Estimated by a model fitted to DFT

Within estimated r2SCAN+rVV10, trigonal Ta2C(0001) on top of cubic TiN(100) is found to have an ideal work of separation (W_sep) of 2.93 J/m2.
Within estimated r2SCAN+rVV10, marcasite-type CuSe2(010) on top of orthorhombic Cu2SnTe3(010) is found to have an ideal work of separation (W_sep) of 0.28 J/m2.
cubic Mo3Ga(100) on top of ferroelectric orthorhombic ZrO2(100) was studied in estimated r2SCAN+rVV10 (remark: this method failed a lab check: work of separation), where its ideal work of separation (W_sep) equals 2.15 J/m2.
trigonal Co2AlSi2(0001) on top of AlB2-type YSi2(11-20) was studied in estimated r2SCAN+rVV10, where its ideal work of separation (W_sep) equals 2.4 J/m2.
Within estimated r2SCAN+rVV10, hexagonal Zr5Si3(10-10) on top of perovskite YScO3(100) (remark: this method failed a lab check: work of separation) is found to have an ideal work of separation (W_sep) of 2.23 J/m2.
Within estimated r2SCAN+rVV10, C2/m Lu2Si2O7(110) on C2/m Gd3BiO3(20-1) is found to have an ideal work of separation (W_sep) of 1.38 J/m2.
hexagonal TaB2(0001) on top of triclinic Ca2V2O7(100) was studied in estimated r2SCAN+rVV10 (remark: this method failed a lab check: work of separation), where its ideal work of separation (W_sep) equals 2.37 J/m2.
cubic GaN(110) on top of cubic SrTiO3(110) was studied in estimated r2SCAN+rVV10, where its ideal work of separation (W_sep) equals 1.58 J/m2.
P42/mnm MoO2(100) on I4/m Ti5Se4(100) was studied in estimated r2SCAN+rVV10, where its ideal work of separation (W_sep) equals 1.67 J/m2.
hexagonal Ta2AlC(0001) on top of cubic NaCl(110) was studied in estimated r2SCAN+rVV10 (remark: this method failed a lab check: work of separation), where its ideal work of separation (W_sep) equals 0.71 J/m2.
Within estimated r2SCAN+rVV10, cubic BeSe(100) on top of orthorhombic CaSO4(010) is found to have an ideal work of separation (W_sep) of 0.65 J/m2.
cubic CoAl(110) on top of rock-salt ThP(100) was studied in estimated r2SCAN+rVV10, where its ideal work of separation (W_sep) equals 2.29 J/m2.
Within estimated r2SCAN+rVV10, Pm-3m PdCu3(111) on P21 Te2O5(001) (remark: this method failed a lab check: work of separation) is found to have an ideal work of separation (W_sep) of 1.22 J/m2.
fluorite-type DyH2(111) on top of tetragonal CsN3(112) was studied in estimated r2SCAN+rVV10 (remark: this method failed a lab check: work of separation), where its ideal work of separation (W_sep) equals 0.56 J/m2.
tetragonal CdAs2(100) on top of cubic GaN(110) was studied in estimated r2SCAN+rVV10, where its ideal work of separation (W_sep) equals 1.08 J/m2.
Within estimated r2SCAN+rVV10, CsCl-type LiTl(110) on top of cubic CaTe(100) (remark: this method failed a lab check: work of separation) is found to have an ideal work of separation (W_sep) of 0.49 J/m2.